Machine-learning estimates for possibly hypothetical materials (not simulated directly):

ML-r2SCAN+rVV10 predicts that CuZn(110) bonded to ζ-Fe2N-structured V2C(110) (remark: this method failed a lab check) has an angle of contact of 2 deg.
ML-r2SCAN+rVV10 gives Al3Sc(111) on N-ended Ta2N(0001) (ε-Fe2N structure) (remark: this method failed a lab check) an angle of contact of 40 deg.
ML-r2SCAN+rVV10 gives Ta(110) on Mo2C(110) (ζ-Fe2N structure) (remark: this method failed a lab check) an angle of contact of 48 deg.
ML-r2SCAN+rVV10 gives Ag(001) bonded to Si-terminated X1 oxyorthosilicate-structured La2SiO5(010) (remark: this method failed a lab check) an angle of contact of 119 deg.
ML-r2SCAN+rVV10 gives CuZn(110) on C-ended Ti3AlC(001) (antiperovskite structure) (remark: this method failed a lab check) an angle of contact of 48 deg.
ML-r2SCAN+rVV10 predicts that Sb(0001) bonded to orthorhombic perovskite-structured LaScO3(100) (remark: this method failed a lab check) has an angle of contact of 69 deg.
ML-r2SCAN+rVV10 predicts that TiAl(101) bonded to rock salt-structured NaCl(001) (remark: this method failed a lab check) has an angle of contact of 146 deg.
ML-r2SCAN+rVV10 gives Tl(0001) on CaWO4(001) (scheelite structure) (remark: this method failed a lab check) an angle of contact of 105 deg.
ML-r2SCAN+rVV10 gives Ag(001) bonded to zabuyelite-structured Li2CO3(001) (remark: this method failed a lab check) an angle of contact of 135 deg.
ML-r2SCAN+rVV10 gives Cu3Au(111) bonded to rock salt-structured ZrN(001) (remark: this method failed a lab check) an angle of contact of 65 deg.
ML-r2SCAN+rVV10 predicts that Pb(001) bonded to Ti-terminated Mn5Si3-structured Ti5Si3(0001) (remark: this method failed a lab check) has an angle of contact of 0 deg.
ML-r2SCAN+rVV10 predicts that Ru(0001) on VSi2(0001) (C40 structure) (remark: this method failed a lab check) has an angle of contact of 56 deg.
ML-r2SCAN+rVV10 predicts that Cu3Au(111) bonded to rock salt-structured TiN(001) (remark: this method failed a lab check) has an angle of contact of 84 deg.
ML-r2SCAN+rVV10 predicts that Sb(0001) bonded to orthorhombic perovskite-structured YAlO3(100) (remark: this method failed a lab check) has an angle of contact of 67 deg.
ML-r2SCAN+rVV10 predicts that Pt(111) bonded to rock salt-structured ZrN(110) (remark: this method failed a lab check) has an angle of contact of 11 deg.
ML-r2SCAN+rVV10 predicts that Y(0001) bonded to fluorite-structured CaF2(111) (remark: this method failed a lab check) has an angle of contact of 114 deg.